Within ML-DFT (r2SCAN), GaHoSr2S5 [Cmc21] (temp. 300 K) is found to have a lattice thermal conductivity of a polycrystal with 100 nm grains of 1.8 W/(m·K).
Within ML-DFT (r2SCAN), Os4Tm5Ge10 [P4/mbm] is found to have a transverse wave speed c_T of 2.4 km s⁻¹.
Within ML-r²SCAN+rVV10, La4SiAsSe2 [P2/m] is found to have an ε″ (interband, 0.5 eV) of 0.9.
Within ML-DFT (r2SCAN), Pd5InCa [C2/m] is found to have a cohesive energy E_c of 4.1 eV atom⁻¹.
P63/mmc V2AlC(0001) on Pmmn TaNi3(100) was studied in ML-r²SCAN+rVV10, where its Φ(film) − Φ(substrate) equals -0.1 eV.
PtRhTa6 [Pm-3] was studied in ML-DFT (r2SCAN), where its ε″ (interband, 1.25 eV) equals 45.
ZrTh2Ra3N6 [P1] was studied in ML-DFT (r2SCAN), where its vibrational Helmholtz free energy at 1000 K equals -360 meV/atom.
UGa2PdCa [Imm2] was studied in ML-DFT (r2SCAN), where its mean atomic volume equals 21 Å3/atom.